Estimated by a model fitted to DFT

At the ML-estimated r2SCAN+rVV10 level, Pm-3m Ca3BiN(110) on R-3c IrF3(10-14) shows a work of separation per unit area of 3.2 J m⁻².